Compound, Symmetry, Functional, R2SCAN gap without the coupling [eV]
Ga20H10Cl2P2, "C2/c, no. 15", ML-r²SCAN, 0.71
Ba3Te2O, "P-3m1, no. 164", ML-r²SCAN, 1.88
FrAuI3, I4/mmm, ML-r²SCAN, 0.66
Ba3SrS4, "P4/mmm, no. 123", ML-r²SCAN, 2.52
RbTlAl2F8, "I-4, no. 82", ML-r²SCAN, 5.87
Se15H14FNO2, C2, ML-r²SCAN, 1.79
BaCa3TiAs4, "P-43n, no. 218", ML-r²SCAN, 1.51
strontium bromapatite (Sr5(PO4)3Br), -, ML-r²SCAN, 5.78